Compound  Space group  System  Method  Result
Sr2ScAu3Sn4(112) surface  P-4m2  -  an ML model of the study of adsorption in HSE06+D4 (starting from r2SCAN's structures)  E_ads(S) from HSE06+D4 -1.8 eV
La2Ga4O9(10-1) surface  P21  -  ML-RPBE  E_ads(H) from RPBE 0.3 eV
barium titanium borate(10-11) surface  R-3  -  ML-RPBE  E_ads(N) from RPBE 2.7 eV
ordered Hf0.5Ti14.5N11(10-11) surface  R3m  -  ML-DFT (r2SCAN)  Ead of H using r²SCAN -1.4 eV
Be3Sn(10-10) surface  P63/mmc  -  an ML model of the study of adsorption in HSE06+D4 (starting from r2SCAN's structures)  E_ads(S) from HSE06+D4 -1.8 eV
BaAuPd4(010) surface  Cmcm  -  ML-RPBE  RPBE adsorption energy of COOH -0.9 eV
CaMn6Ge6  Immm  (112) surface  ML-DFT (r2SCAN)  Ead of C using r²SCAN 2.4 eV
Ba4GeO(112) surface  C2/c  -  ML-DFT (r2SCAN)  ΔE_ads(CH3) at the r²SCAN level 0.1 eV
YCu2Sn2(40-1) surface  C2/m  -  ML-RPBE  E_ads(H) from RPBE 0.2 eV
YAgGeTe3(01-12) surface  R3m  -  ML-RPBE  E_ads(S) from RPBE 0.0 eV
Ti3BiTe(30-1) surface  P21/m  -  an ML model of the study of adsorption in HSE06 (starting from r2SCAN's structures)  CO adsorption energy (HSE06) -2.2 eV
Ca2FeIrO6(110) surface  Immm  -  ML-DFT (r2SCAN)  ΔE_ads(OH) at the r²SCAN level -0.3 eV
TaTc(021) surface  Cmmm  -  ML-RPBE  E_ads(H) from RPBE -0.8 eV
LaCoB4(041) surface  Pbam  -  ML-DFT (r2SCAN)  Ead of F using r²SCAN -2.2 eV
Cr2PtAl3(131) surface  Cmmm  -  ML-DFT (r2SCAN)  ΔE_ads(OOH) at the r²SCAN level 2.5 eV
Ru2Ir(011) surface  Cmcm  -  ML-DFT (r2SCAN)  Ead of O using r²SCAN -0.6 eV
HfCu4Al(311) surface  F-43m  -  ML-DFT (r2SCAN)  Ead of H using r²SCAN -0.8 eV
V5Zn2Si3  R-3m  (0001) surface  ML-DFT (r2SCAN)  Ead of O using r²SCAN -2.1 eV
ErPdW(101) surface  Imma  -  ML-DFT (r2SCAN)  Ead of N using r²SCAN -2.1 eV
Mn4Al5Si3  P4mm  (110) surface  ML-RPBE  E_ads(O) from RPBE -1.0 eV
Zr25Te48  P-31m  (0001) surface  an ML model of the study of adsorption in HSE06 (starting from r2SCAN's structures)  Ead of H using HSE06 0.0 eV
V2W10N13(021) surface  Pmm2  -  an ML model of the study of adsorption in HSE06+D4 (starting from r2SCAN's structures)  HSE06-D4 adsorption energy of CO -2.5 eV
Rb14Cu30Au15(103) surface  P4/mmm  -  ML-DFT (r2SCAN)  Ead of H using r²SCAN -0.4 eV
Gd4SnTe3(001) surface  I4/mmm  -  ML-RPBE  E_ads(O) from RPBE -1.1 eV
CoNi3(221) surface  Pm-3m  -  ML-DFT (r2SCAN)  ΔE_ads(CH3) at the r²SCAN level 0.4 eV
WAlGa(2-1-11) surface  P3212  -  an ML model of the study of adsorption in HSE06+D4 (starting from r2SCAN+rVV10's structures)  HSE06-D4 adsorption energy of CO -2.5 eV
PdV(101) surface  P4/nmm  -  ML-DFT (r2SCAN)  Ead of H using r²SCAN -0.8 eV
CoNiIn6(110) surface  Cmmm  -  ML-RPBE  E_ads(H) from RPBE -0.2 eV
La3Tl(111) surface  Pm-3m  -  ML-DFT (r2SCAN)  ΔE_ads(NH3) at the r²SCAN level -0.9 eV
Ta2Rh9Cu  I4/m  (121) surface  ML-RPBE  RPBE adsorption energy of OH -0.5 eV
SnNb6Se8(10-11) surface  R-3  -  ML-RPBE  E_ads(O) from RPBE -0.7 eV
Ba5Al5Ge  P-6m2  (21-30) surface  ML-RPBE  E_ads(C) from RPBE 2.7 eV